Machine-learning estimates, not calculations

Crystal & Theory & Remark & Work of separation per unit area [J/m2] \\
\hline
Y$_2$C$_3$(110)/Tc(10$\bar{1}$0) junction & surrogate r2SCAN+rVV10 & - & 3.08 \\
Ti$_2$O$_3$(0001)/YPt$_3$(111) junction & surrogate r2SCAN+rVV10 & - & 2.74 \\
I4/mcm V5Si3(100) on Fm-3m Ir(111) & surrogate r2SCAN+rVV10 & - & 5.61 \\
P-6m2 LiPd(10-10) on P-3m1 ZrS2(0001) & surrogate r2SCAN+rVV10 & this method failed a lab check: work of separation & 1.43 \\
TiRu(110)/CoGe$_2$(110) junction & surrogate r2SCAN+rVV10 & - & 3.97 \\
Ta$_3$B$_2$(100)/YSe(100) junction & surrogate r2SCAN+rVV10 & - & 1.95 \\
P-3m1 PtSe2(0001) on Ibam Ba2ZnAs2(110) & surrogate r2SCAN+rVV10 & this method failed a lab check: work of separation & 0.6 \\
Nb$_2$B$_3$(111)/TaRuSb(110) junction & surrogate r2SCAN+rVV10 & this method failed a lab check: work of separation & 3.24 \\
GaSb(110)/Ba$_3$SiO$_5$(112) junction & surrogate r2SCAN+rVV10 & - & 0.37 \\
NiMnSb(111)/trigonal SiO$_2$(10$\bar{1}$0) junction & surrogate r2SCAN+rVV10 & this method failed a lab check: work of separation & 2.57 \\
β-Co(100)/Nb$_6$C$_5$(110) junction & surrogate r2SCAN+rVV10 & - & 3.71 \\
Ta$_3$B$_2$(110)/Cr$_2$AlC(0001) junction & surrogate r2SCAN+rVV10 & - & 5.33 \\
WB$_2$(0001)/HfTe$_2$(0001) junction & surrogate r2SCAN+rVV10 & - & 1.44 \\
P63/mcm Ti5Si3(0001) on Fm-3m PbF2(111) & surrogate r2SCAN+rVV10 & this method failed a lab check: work of separation & 2.19 \\
Pm-3m CoGa(110) on Fd-3m Ge(110) & surrogate r2SCAN+rVV10 & this method failed a lab check: work of separation & 2.19 \\
F-43m BN(110) on P63mc ZnS(10-10) [4H polytype] & surrogate r2SCAN+rVV10 & - & 0.54 \\